Estimated by a model fitted to DFT

Be at an interstitial site with the Se-on-O substitution as its nearest neighbour in baddeleyite-type HfO2 was studied in estimated HSE06 (remark: shallow levels aren't counted), where its energy of the +6/+4 transition below the conduction band bottom equals 4.9 eV.